Neural-network predictions.

With an ML model of a dielectric-dependent hybrid + SOC, we obtain for β-Al0.5Ga1.5O3/β-Al1.25In0.25Ga0.5O3 on β-Al0.5In0.25Ga1.25O3(001) (remark: this method failed a lab check) a hole barrier from the first layer into the second of 0.25 eV.